These calculated values have been blurred a little, so none is exact.

We report the approximate r²SCAN+rVV10 with HSE06 band edges Schottky barrier Φp for monolayer WSe2 on Zr(10-10) (remark: the sheet didn't stay whole; this method failed a lab check: a barrier's change between two contacts, against spectra) as about 0.97 eV.
The value we adopt for the approximate r2SCAN meta-GGA 3D migration energy Em (upper bound) of diffusion of Be-site Ti via Be vacancies in wurtzite beryllia (q = 0) is about 2.54 eV.
The table lists the approximate HSE06 hybrid DFT E_CBM - E(+1/0) for Hf on Si's site next to Sn on Si's site in α-quartz SiO2 (P3221) as 7.1 eV.
Modelling the As-Te pair (As_Ga–Te_As) in zincblende gallium(III) arsenide (remark: at or just beyond a band edge in HSE06) with approximate r2SCAN meta-GGA, one finds that the E(+2/+1) - E_VBM is -0.11 eV.
